These calculated values have been blurred a little, so none is exact

We ran approximate HSE06 on a single Ta atom replacing Hf as a nearest neighbour of a single C atom replacing O in monoclinic HfO2 (remark: at or just beyond a band edge in HSE06) and found that its transition level above valence band (-2/-3) is 5.59 eV.
We ran approximate HSE06 on substitutional C on the O sublattice next to an Y_Zr substitution in monoclinic ZrO2 and found that its ε(-1/-3) referenced to the valence band edge is 3.11 eV.
When the H interstitial next to the Cl-on-C substitution in 4H-SiC in P63mc is calculated with approximate HSE06, the thermodynamic charge transition level (+2/+1) from the valence band is 2.08 eV.